Estimates only: a machine-learned model predicted what each named method would give, and no value below is a calculation or measurement. Some random noise has been added.

For a system consisting of TaSi2 (11-21) covered first with hydrogen impurities at 9.6e14 cm⁻² and then with CuZn (110) (remark: not checked against measurements), the surrogate r2SCAN interfacial work of separation (both surfaces relaxed, impurity retained by the one that binds it more strongly) is about 1.5 J/m2.
With the surrogate HSE06 functional, the neutral complex binding energy for the Fe_W substitutional defect with the vanadium-on-W substitution as its nearest neighbour in 1L WS2 works out to 0.7 eV.
The solute segregation energy (energy with the dopant at its preferred interface site less that with it in the semiconductor) for an extra nitrogen atom between lattice sites at the buried interface of Mo3Ge-covered Si (111) (remark: an idealized interface), according to surrogate r2SCAN, is about -2.4 eV.
If you need the binding energy (positive if they attract) (between neutral defects) for the copper–rhenium complex (Cu_Ge–Re_Ge) in α-germanium, surrogate HSE06 gives 0.4 eV.
[surrogate r2SCAN] The work of separation after relaxation for the Ta (110)/HfC (001) boundary decorated with an amount of nitrogen equivalent to 3/4 ML (remark: not checked against measurements) is 1.5 J/m2.
